Estimated by a model fitted to DFT

* P6/mmm TaB2(10-12) on P4/nmm PaAs2(001): surrogate r²SCAN+rVV10 work of separation 2.3 J/m²
* PtCoO2(01-12)/Sb2Te3(0001) interface: surrogate r²SCAN+rVV10 (remark: this method failed a lab check: work of separation) work of separation 0.7 J/m²
* BaHCl(001)/PbF4(001) interface: surrogate r²SCAN+rVV10 work of separation 0.9 J/m²
* P42/mnm TaO2(100) on Pm-3m NiAl(110): surrogate r²SCAN+rVV10 work of separation 1.2 J/m²
* Pt3Ge(101)/NdHg(111) interface: surrogate r²SCAN+rVV10 work of separation 3.2 J/m²
* Cmcm TaB(010) on P-421m BaS3(101): surrogate r²SCAN+rVV10 (remark: this method failed a lab check: work of separation) work of separation 3.1 J/m²
* Ca(111) on YAlO3(010) (orthorhombic perovskite structure): surrogate r²SCAN+rVV10 (remark: this method failed a lab check: a work of adhesion's change between two substrates) work of separation 2.7 J/m²
* Ta4N5(100)/Mo2N(001) interface: surrogate r²SCAN+rVV10 work of separation 2.8 J/m²
* ScAl3(100)/ZnF2(100) interface: surrogate r²SCAN+rVV10 (remark: this method failed a lab check: work of separation) work of separation 1.8 J/m²
* ZrGe2(010)/PtGe2(010) interface: surrogate r²SCAN+rVV10 work of separation 2.4 J/m²
* Zr(0001)/CaZrO3(100) interface: surrogate r²SCAN+rVV10 (remark: this method failed a lab check: work of separation) work of separation 2.3 J/m²
* ZnSe(110)/KTbS2(10-14) interface: surrogate r²SCAN+rVV10 work of separation 0.5 J/m²
* ScTe(10-11)/CaAg(001) interface: surrogate r²SCAN+rVV10 work of separation 1.2 J/m²
* Sn(110)/SiC(111)B (F-43m) interface: surrogate r²SCAN+rVV10 (remark: this method failed a lab check: work of separation) work of separation 2.2 J/m²
* Sc(0001)/B-terminated NbB2(0001) interface: surrogate r²SCAN+rVV10 (remark: this method has passed no lab check, and failed one on pairs that react) work of separation 6.6 J/m²
* Ga(010)/V-terminated SrVO3(001) interface: surrogate r²SCAN+rVV10 (remark: this method has passed no lab check, and failed one on pairs that react) work of separation 0.9 J/m²